compound & symmetry & case & functional & result \\
\hline
Hg2CdZnTe4 & I-4 & at 300 K & ML-r²SCAN+rVV10 & isochoric heat capacity 1.22 MJ/(m³ K) \\
Rh$_{2}$Al$_{2}$Ge & P$\bar{3}$m1, no. 164 & - & ML-DFT-r2SCAN & volume 15.3 Å³/atom \\
strontium pyroniobate & C2/m, no. 12 & 300 K & ML-DFT-r2SCAN & median lifetime (heat carriers) 6.5 ps \\
LaSb$_{6}$O$_{4}$(LuO$_{4}$)$_{4}$ & P$\bar{1}$, no. 2 & - & ML-DFT-r2SCAN & Debye temperature 420 K \\
GeTe$_{2}$Se$_{4}$ & R$\bar{3}$m, no. 166 & - & ML-r²SCAN+SOC & valence spin splitting coefficient α 0.0000 eV Å \\
Pb$_{5}$(VO$_{4}$)$_{3}$I & R3m, no. 160 & - & ML-r²SCAN shifted to the HSE06 gap & direct absorption at 589 nm 0.0 per μm \\
Mo$_{3}$TiZn$_{4}$ & R$\bar{3}$m, no. 166 & - & ML-DFT-r2SCAN & reflectance (550 nm) 56.3 % \\
Ge$_{2}$PmS$_{3}$ & Pnma, no. 62 & 300 K & ML-r²SCAN+rVV10 & lattice thermal diffusivity 0.96 mm²/s \\